Estimates for ideal, clean interfaces

With ML-estimated r2SCAN+rVV10, we obtain for hexagonal NbN(10$\bar{1}$0) on top of cubic Co$_{2}$MnSi(111) a work per unit area to separate the interface into two free surfaces of 3 J/m².
With ML-estimated r2SCAN+rVV10, we obtain for cubic V$_{3}$Ge(110) on top of cubic HfW$_{2}$(111) a work per unit area to separate the interface into two free surfaces of 5.8 J/m².
Calculations on hexagonal WN(10$\bar{1}$0) on top of cubic Ir$_{3}$Ge$_{7}$(100) with ML-estimated r2SCAN+rVV10 yield a work per unit area to separate the interface into two free surfaces of 1.5 J/m².
With ML-estimated r2SCAN+rVV10, we obtain for hexagonal WC(10$\bar{1}$0) on top of hexagonal Sr(10$\bar{1}$0) a work per unit area to separate the interface into two free surfaces of 2.7 J/m².
Calculations on P63mc InN(11-20) on F-43m CdS(110) with ML-estimated r2SCAN+rVV10 yield a work per unit area to separate the interface into two free surfaces of 1 J/m².
With ML-estimated r2SCAN+rVV10, we obtain for orthorhombic IrSi(010) on top of orthorhombic Ru$_{2}$Si(001) a work per unit area to separate the interface into two free surfaces of 3.8 J/m².
With ML-estimated r2SCAN+rVV10, we obtain for body-centered cubic Na(100) on top of cubic InP(100) (remark: this method failed a lab check: work of separation) a work per unit area to separate the interface into two free surfaces of 1.7 J/m².
With ML-estimated r2SCAN+rVV10, we obtain for P63/mmc Be(10-10) on I4/mmm Ca4P2O(001) (remark: this method failed a lab check: work of separation) a work per unit area to separate the interface into two free surfaces of 1.2 J/m².
Calculations on cubic Ba$_{2}$MgWO$_{6}$(111) on top of trigonal Ho$_{2}$O$_{2}$Se(0001) with ML-estimated r2SCAN+rVV10 yield a work per unit area to separate the interface into two free surfaces of 1 J/m².
With ML-estimated r2SCAN+rVV10, we obtain for tetragonal CuInSe$_{2}$(110) on top of cubic KZnF$_{3}$(110) a work per unit area to separate the interface into two free surfaces of 0.8 J/m².
With ML-estimated r2SCAN+rVV10, we obtain for cubic InP(110) on top of orthorhombic Ag$_{2}$SeO$_{4}$(011) a work per unit area to separate the interface into two free surfaces of 1.1 J/m².
With ML-estimated r2SCAN+rVV10, we obtain for monoclinic ZnV$_{2}$O$_{6}$(10$\bar{1}$) on top of TiO$_{2}$(101) (P4$_{2}$/mnm) a work per unit area to separate the interface into two free surfaces of 0.7 J/m².
With ML-estimated r2SCAN+rVV10, we obtain for tetragonal Cu$_{2}$CdSiTe$_{4}$(110) on top of trigonal Te(10$\bar{1}$0) a work per unit area to separate the interface into two free surfaces of 0.4 J/m².
With ML-estimated r2SCAN+rVV10, we obtain for hexagonal InN(11$\bar{2}$0) on top of rhombohedral LaCuO$_{2}$(01$\bar{1}$2) a work per unit area to separate the interface into two free surfaces of 1 J/m².
Calculations on ScAlN2(110) [wurtzite (10-10)] deposited on Rb2PtCl6(110) with ML-estimated r2SCAN+rVV10 yield a work per unit area to separate the interface into two free surfaces of 0.8 J/m².
Calculations on body-centered cubic Ta(110) on top of trigonal Er$_{2}$O$_{2}$Se(0001) with ML-estimated r2SCAN+rVV10 (remark: this method failed a lab check: work of separation) yield a work per unit area to separate the interface into two free surfaces of 2.3 J/m².